Surrogate-model predictions for real and hypothetical materials:

| Compound | Space group | Case | Theory | Remark | Result |
|---|---|---|---|---|---|
| Ge2Sb2S5 | P-3m1, no. 164 | (11-21) facet | ML-r2SCAN+rVV10 | - | γ_surf 0.29 J m-2 |
| K5SbO4F2 | Amm2, no. 38 | - | ML-HSE06 | - | predicted electronic band gap 4.70 eV |
| SrSnO3 | Pnma | interstitial H | an ML model of the study of a defect (r2SCAN, against HSE06's band edges, with one trapped carrier's self-interaction removed) | further charges may be stable | E_f(defect) at E_F = (E_V + E_C)/2 for the most favorable chemical potentials 0.05 eV |
| Mn2BaAl | Fm-3m, no. 225 | (111) facet | ML-r2SCAN | - | γ_surf 0.52 J m-2 |
| Ba4Al6O13 | C2, no. 5 | - | ML-r2SCAN | - | ΔH_f -3.25 eV atom⁻¹ |
| MgTaO | Cm, no. 8 | - | ML-r2SCAN | - | shear modulus μ 83 GPa |
| amorphous Te40S30Ge21Sb9 | - | - | ML-r2SCAN with HSE06's shift | a learned potential made the glass; this method failed a lab check | predicted band gap energy by the Tauc method 0.90 eV |
| In0.125Al0.875As/In0.0625Ga0.9375As, pseudomorphic on GaAs(001) | - | - | ML-HSE06 + SOC | this method failed a lab check | hole barrier from In0.125Al0.875As into In0.0625Ga0.9375As -0.47 eV |
| Al2In2GaN5 | C2, no. 5 | (20-1) facet | ML-r2SCAN | - | E_vac − E_VBM 5.43 eV |
| amorphous Ga2O3-SiO2 (36.1 mol% Ga2O3, balance SiO2) | - | - | ML-r2SCAN | a learned potential made the glass | static k value 6.87 |
| La2Ir4ZnGe3 | P-4m2, no. 115 | (001) facet | an ML model of the study of adsorption in HSE06 (starting from r2SCAN's structures) | - | nitrogen adsorption energy calculated with the HSE06 hybrid functional -0.25 eV |
| SrCu2O2 | I41/amd, no. 141 | Au substitutional on Sr, in the growth regime where the defect forms most readily | ML-r2SCAN with HSE06 band edges | further charges may be stable | formation energy with the Fermi level at midgap 0.63 eV |
| KTaO3/YLuO3, pseudomorphic on LaScO3(001) | - | - | an ML model of a dielectric-dependent hybrid + SOC | this method failed a lab check | electron barrier from KTaO3 into YLuO3 3.01 eV |
| La4V15Fe3Pd8 | Pm, no. 6 | - | ML-r2SCAN | - | ΔH_f -0.18 eV atom⁻¹ |
| NaAgF2 | R-3m, no. 166 | - | ML-HSE06 | - | ion-clamped dielectric constant 2.43 |
| amorphous Al2O3-SiO2-SrO-MgO (24.1 mol% SrO, 24.1 mol% MgO and 20.5 mol% Al2O3, balance SiO2) | - | - | ML-HSE06 | a learned potential made the glass | predicted gap with tail states 5.21 eV |
| YB3O6 | Cccm, no. 66 | B on the Y site | ML-DD-RSH-CAM | further charges may be stable | (+/0) charge transition level above the VBM 2.07 eV |
| Ti4Ba | P4/mcc, no. 124 | - | ML-r2SCAN | - | room-temperature resistivity 107 micro-ohm cm |
| Hf4Ta3Nb13Ni2Ru6 | Pmmm, no. 47 | - | ML-r2SCAN | - | shear modulus μ 83 GPa |
| amorphous Al2O3/Ta2O5-doped Bi2O3 (14 mol% Al2O3 and 7 mol% Ta2O5) | - | - | ML-r2SCAN+rVV10 | a learned potential made the glass | mass density (ρ) 7.95 g/cm³ |
| Ca2Pd4Si3Y | P-4m2, no. 115 | - | ML-r2SCAN | - | plasma frequency ω_p 3.90 eV |
| V2WSe4S2 | P3m1, no. 156 | (10-13) facet | ML-r2SCAN+rVV10 | - | γ_surf 1.00 J m-2 |
| MnZnSbP | P4/nmm, no. 129 | (101) facet | ML-r2SCAN+rVV10 | - | work function 4.63 eV |
| V3RuZn2 | Cmmm, no. 65 | - | ML-r2SCAN | - | ΔH_f -0.17 eV atom⁻¹ |